These calculated values have been blurred a little, so none is exact.

The energy relative to the main interface site (in place of Ga, in the seventh atomic layer of GaAs) for substitutional In on the Al or Ga site at the Al₀.₂₅Ga₀.₇₅As/GaAs(001) heterointerface (sheet concentration of 1.56×10¹⁴ atoms/cm²), according to approximate r²SCAN, is 0.06 eV.
In the case of substitutional S on the N site at the AlN/GaN(0001) interface (sheet concentration of 2.85×10¹⁴ atoms/cm²), the energy relative to the main interface site (in place of N, in the interior of AlN) from approximate HSE06 is about 0.56 eV.
Approximate r²SCAN predicts the energy relative to the main interface site (in place of Ga, in the fourth atomic layer of GaAs) for substitutional Mn on the Ga or In site at the In₀.₅Ga₀.₅P/GaAs(001) heterointerface (sheet concentration of 1.56×10¹⁴ atoms/cm²) to be about 0.23 eV.
With exchange and correlation described by approximate HSE06, the energy relative to the main interface site (in place of Si, in the interior of Si0.5Ge0.5) for Sn in place of Ge or Si at the interface of Si0.5Ge0.5 on Si(110) (1.19×10¹⁴ per cm²) (remark: the alloy is an ordered stand-in) is 0.00 eV.
For substitutional Mn on the Ga or In site at the In₀.₅Ga₀.₅P/GaAs(001) heterointerface (sheet concentration of 1.56×10¹⁴ atoms/cm²), we find the approximate r²SCAN energy relative to the main interface site (in place of In, in the interior of In0.5Ga0.5P) to be 0.1 eV.
For substitutional B on the Ga or In site at the In₀.₅Ga₀.₅P/GaAs(001) heterointerface (sheet concentration of 1.56×10¹⁴ atoms/cm²), we find the approximate r²SCAN energy relative to the main interface site (in place of Ga, in the fourth atomic layer of GaAs) to be about 0.00 eV.
